Machine-learning estimates, not calculations

compound	symmetry	case	theory	result
monoclinic HfO2	-	N on O's site next to Sc on Hf's site	surrogate HSE06	charge-neutral pair binding energy 1.64 eV
4H-SiC	P63mc	1NN complex of a single Cu atom replacing C with the Mg_Si substitutional defect	estimated HSE06	energy gain upon Cu_C(0) + Mg_Si(-1) → Cu_C–Mg_Si(-1) 1.8 eV